According to ML-r2SCAN+D3, Ge15Si37Sb22Te4S22 glass (remark: a learned potential made the glass) has a formation energy of -0.09 eV/atom.